Hint: Na0.1Ag0.9Br (space group Fm-3m, cubic) has an ML-estimated static permittivity of 15.6.
Under ambient conditions, CaO6Pd3 has an ML-estimated Debye temperature of 494 K.
-- ML-estimated melting point of Al3Sn is 759 K
As discussed, the ML-estimated band gap of Cu2.05Mn0.98Sn0.99Se3.6S0.4 is 1.1 eV.
# ML-estimated energy gap of Cs2.25Au0.75Bi (Fm-3m, cubic): 0.15 eV
Q: What is the ML-estimated temperature of fusion of B6Mo5Ru2?
A: 2400 K.
Meanwhile, the ML-estimated atomic volume of Br6Cs3Tl is 39.5 Å³.
# ML-estimated band gap of Sn0.95In0.04Ga0.04Te0.2Se0.8: 0.35 eV